Properties predicted by machine learning for possibly hypothetical materials (not calculations):

compound	functional	remark	result
In0.0625Al0.8125Ga0.125N/Mg0.3125Cd0.125Zn0.5625O on ZnO(10−10)	ML-HSE06 + spin-orbit coupling	this method failed a lab check	ΔE_v (In0.0625Al0.8125Ga0.125N relative to Mg0.3125Cd0.125Zn0.5625O) -0.15 eV
Al0.5625Ga0.4375As0.875Sb0.125/In0.375Al0.375Ga0.25P on In0.375Al0.625P(001)	ML-HSE06 + spin-orbit coupling	this method failed a lab check	ΔE_v (Al0.5625Ga0.4375As0.875Sb0.125 relative to In0.375Al0.375Ga0.25P) 0.68 eV
interface of Al0.5Ga0.5As0.625Sb0.375 with Al0.5625Ga0.4375P0.1875Sb0.8125 on a (001) InP substrate	ML-HSE06 + spin-orbit coupling	this method failed a lab check	ΔE_v (Al0.5Ga0.5As0.625Sb0.375 relative to Al0.5625Ga0.4375P0.1875Sb0.8125) -0.29 eV
interface of Al0.5625Ga0.4375As0.75P0.25 with GaP0.0625As0.9375 on a (110) Ge substrate	ML-HSE06 + spin-orbit coupling	this method failed a lab check	ΔE_v (Al0.5625Ga0.4375As0.75P0.25 relative to GaAs0.9375P0.0625) -0.39 eV
interface of Ga0.5In0.5As with Cd0.875Mg0.125S0.8125Te0.1875 on a (001) InP substrate	ML-HSE06 + spin-orbit coupling	this method failed a lab check	ΔE_v (In0.5Ga0.5As relative to Cd0.875Mg0.125S0.8125Te0.1875) 0.86 eV
In0.375Ga0.625As/In0.75Ga0.25As on GaSb(110)	ML-HSE06 + spin-orbit coupling	this method failed a lab check	ΔE_v (In0.375Ga0.625As relative to In0.75Ga0.25As) 0.11 eV
interface of AlP0.0625As0.9375 with AlP0.375As0.625 on a (001) InP substrate	ML-HSE06 + spin-orbit coupling	this method failed a lab check	ΔE_v (AlAs0.9375P0.0625 relative to AlAs0.625P0.375) 0.06 eV
interface of Ga0.0625In0.9375As with Al0.75In0.25Sb on a (110) InP substrate	ML-HSE06 + spin-orbit coupling	this method failed a lab check	ΔE_v (In0.9375Ga0.0625As relative to In0.25Al0.75Sb) -0.53 eV